Task: estimate the ML-DFT-r2SCAN result for Ba₂Ca₃Zn₅Cr₁₀F₃₀ (C2).
Answer: electron-polaron mass m_pol 5 m0

Q: What does ML-r²SCAN+rVV10 and r²SCAN give for AuAl₅Se₈ (P4̄2m)?
A: The electron-polaron mass m_pol is 0.24 m0.

Task: estimate the ML-DFT-r2SCAN result for K3AgP2O6F2 (P-3m1).
Answer: electron-polaron mass m_pol 1.6 m0

Task: estimate the ML-r²SCAN+rVV10 and r²SCAN result for CaEr₂S₄ (Pnma).
Answer: electron-polaron mass m_pol 0.7 m0